Estimated by a model fitted to DFT

crystal & theory & remark & work of separation [J/m²] \\
\hline
cubic CsBr (110)/rhombohedral CuGaO2 (01-12) & ML-r2SCAN+rVV10 & - & 0.57 \\
tetragonal Ba2ZnN2 (001)/cubic InP (100) & ML-r2SCAN+rVV10 & - & 1.42 \\
zircon GdVO4 (110)/orthorhombic YAlO3 (110) & ML-r2SCAN+rVV10 & - & 1.63 \\
hcp Er (0001)/cubic BeSe (110) & ML-r2SCAN+rVV10 & this method failed a lab check: work of separation & 1.58 \\